- La8CrW3O24 in P21: ML-r²SCAN shifted to the HSE06 gap direct absorption edge (α = 10 μm⁻¹) 4.37 eV
- WHf2TiRu2Ir2 in R-3m: ML-r²SCAN volume 15.9 Å^3/atom
- Ni5MnO2 in Immm: ML-r²SCAN elastic constant C13 119 GPa
- EuBa7Zn8Te8Se8 in P1: ML-r²SCAN+rVV10 cohesive energy (E_coh) 3.72 eV/atom